Fm-3m Ir(111) on F-43m GaAs(111)B / ML-r2SCAN+rVV10 (remark: this method failed a lab check) / work of separation per unit area: 2.9 J/m²
Pbcm PbO(100) on Pbam PbZrO3(001) / ML-r2SCAN+rVV10 (remark: this method failed a lab check) / work of separation per unit area: 0.6 J/m²
I4/mcm Ta5Ge3(211) on P3221 SiO2(10-10) / ML-r2SCAN+rVV10 (remark: this method failed a lab check) / work of separation per unit area: 3.0 J/m²
Te (10-10)/ZnO (0001)B interface, coincidence cell 2 / ML-r2SCAN+rVV10 (remark: this method failed a lab check) / work of separation per unit area: 0.7 J/m²
I-4 ZnGa2Se4(001) on P41212 SiO2(001) / ML-r2SCAN+rVV10 (remark: this method failed a lab check) / work of separation per unit area: 1.5 J/m²
F-43m YNiSb(110) on R-3m Bi2Se3(0001) / ML-r2SCAN+rVV10 (remark: this method failed a lab check) / work of separation per unit area: 1.2 J/m²
Im-3m Na(100) on P42/mnm GeO2(110) / ML-r2SCAN+rVV10 (remark: this method failed a lab check) / work of separation per unit area: 1.7 J/m²
Pnma SrIn2O4(100) on Pm-3m BaSnO3(110) / ML-r2SCAN+rVV10 (remark: this method failed a lab check) / work of separation per unit area: 1.9 J/m²
Pnma SnSe(100) on P-3m1 CaZn2P2(0001) / ML-r2SCAN+rVV10 (remark: this method failed a lab check) / work of separation per unit area: 0.6 J/m²
AlB2 (10-12)/CaO (100) interface / ML-r2SCAN+rVV10 (remark: this method failed a lab check) / work of separation per unit area: 1.3 J/m²
RbI (100)/Cu2GeS3 (010) interface / ML-r2SCAN+rVV10 (remark: this method failed a lab check) / work of separation per unit area: 0.2 J/m²
PtCoO2 (0001)/Ag3Sn (001) interface / ML-r2SCAN+rVV10 (remark: this method failed a lab check) / work of separation per unit area: 4.1 J/m²
Ir (100)/TbN (100) interface, coincidence cell 2 / ML-r2SCAN+rVV10 (remark: this method failed a lab check) / work of separation per unit area: 2.5 J/m²
HfSiS (001)/Cu2CdSnS4 (001) interface / ML-r2SCAN+rVV10 (remark: this method failed a lab check) / work of separation per unit area: 0.4 J/m²
AgCoO2 (10-10)/SiGe (110) interface / ML-r2SCAN+rVV10 (remark: this method failed a lab check) / work of separation per unit area: 1.8 J/m²
LaZn5 (0001)/ZrGe (110) interface / ML-r2SCAN+rVV10 (remark: this method failed a lab check) / work of separation per unit area: 2.4 J/m²
I4/m Ga2Te5(100) on I4/mmm Bi2O2Se(103) / ML-r2SCAN+rVV10 (remark: this method failed a lab check) / work of separation per unit area: 0.3 J/m²
SiSe2 (110)/ZrOS (110) interface / ML-r2SCAN+rVV10 (remark: this method failed a lab check) / work of separation per unit area: 0.3 J/m²
LiTl (100)/SiC2N4 (111) interface / ML-r2SCAN+rVV10 (remark: this method failed a lab check) / work of separation per unit area: 1.2 J/m²
V3S (100)/AlInP2 (100) [zincblende (110)] interface, coincidence cell 2 / ML-r2SCAN+rVV10 (remark: this method failed a lab check) / work of separation per unit area: 2.2 J/m²
ZnSnF6 (01-12)/ZrS3 (001) interface / ML-r2SCAN+rVV10 (remark: this method failed a lab check) / work of separation per unit area: 0.2 J/m²
Ba2ZnSb2 (010)/InSb (110) interface / ML-r2SCAN+rVV10 (remark: this method failed a lab check) / work of separation per unit area: 0.5 J/m²
PrSF (001)/AlP (110) interface / ML-r2SCAN+rVV10 (remark: this method failed a lab check) / work of separation per unit area: 0.8 J/m²
ZrSiS (001)/TiSb2 (101) interface, coincidence cell 2 / ML-r2SCAN+rVV10 (remark: this method failed a lab check) / work of separation per unit area: 0.6 J/m²